| crystal | space group | functional | remark | result |
|---|---|---|---|---|
| glassy FeCoAl (atomic ratio Fe:Co:Al = 57:23:20) | - | ML-DFT (r2SCAN) | a learned potential made the glass; the modulus is about 15% above a fully relaxed glass's | Young's modulus 149 GPa |
| Cu₂InTe₂S | Cc, #9 | ML-r2SCAN+rVV10 | - | energy of formation -0.30 eV per atom |